crystal	space group	case	functional	formation energy [eV]
Ga3AsTeSe2	Cm	neutral Ga vacancy, Ga-rich	ML-r2SCAN+rVV10	2.5
SiB4P4C	P3m1, #156	neutral vacant boron site (VB), B-rich chemical potentials	ML-DFT (r2SCAN)	3.9
Pb2SiSe4	P2_1/c, #14	neutral vacant selenium site (VSe), Se-rich chemical potentials	ML-r2SCAN+rVV10	2.0
CsSiAsTe	C2/c, #15	neutral vacant cesium site (VCs), Cs-rich chemical potentials	ML-r2SCAN+rVV10	3.3
Y4Ta12O35S	Pm, #6	neutral vacant yttrium site (VY), Y-rich chemical potentials	ML-DFT (r2SCAN)	10.1
Y20Zr6Sc9Si40	P2/m	neutral Sc vacancy, Sc-rich	ML-DFT (r2SCAN)	2.6
V4Mo3As2CN21	C2/m	neutral N vacancy, N-rich	ML-DFT (r2SCAN)	0.0
Sc2In5Ge3	Cmc2_1, #36	neutral vacant scandium site (VSc), Sc-rich chemical potentials	ML-DFT (r2SCAN)	2.2
MnRuRhP	F-43m, #216	neutral vacant phosphorus site (VP), P-rich chemical potentials	ML-DFT (r2SCAN)	2.1
HfRh2Ge2	I4/mmm, #139	neutral vacant rhodium site (VRh), Rh-rich chemical potentials	ML-DFT (r2SCAN)	1.1
KNa3Al4Te6	C2/m	neutral Te vacancy, Te-rich	ML-r2SCAN+rVV10	3.0
Zr2MnIn5Ga	P4/nmm, #129	neutral vacant manganese site (VMn), Mn-rich chemical potentials	ML-DFT (r2SCAN)	0.4
In2W6N9	P-62m, #189	neutral vacant nitrogen site (VN), N-rich chemical potentials	ML-DFT (r2SCAN)	1.9
Zr3ZnO	Cmcm, #63	neutral vacant oxygen site (VO), O-rich chemical potentials	ML-DFT (r2SCAN)	6.4
CaInN	P63mc	neutral N vacancy, N-rich	ML-DFT (r2SCAN)	2.3
SrCa2LaIr	P4/mmm, #123	neutral vacant calcium site (VCa), Ca-rich chemical potentials	ML-DFT (r2SCAN)	1.6